Machine-learning estimates, not calculations

| Crystal | Space group | Case | Functional | Remark | Result |
|---|---|---|---|---|---|
| β-gallium oxide | C2/m | complex of a rhenium-on-gallium substitution and a nitrogen-on-oxygen substitution | ML-predicted HSE06 | shallow levels aren't counted | E(0/−1) - E_VBM 4.15 eV |
| beta-silicon carbide | - | complex of a tellurium-on-carbon substitution and a carbon antisite on the silicon site | estimated HSE06 | shallow levels aren't counted | E(+2/+1) - E_VBM 1.81 eV |
| monoclinic hafnium oxide | P21/c | complex of a tungsten-on-hafnium substitution and a sodium-on-hafnium substitution | ML-predicted HSE06 | shallow levels aren't counted | E(−3/−4) - E_VBM 5.67 eV |
| alpha-alumina | - | complex of a sodium-on-aluminum substitution and an arsenic-on-oxygen substitution | ML-HSE06 | shallow levels aren't counted | E(+3/+1) - E_VBM 1.75 eV |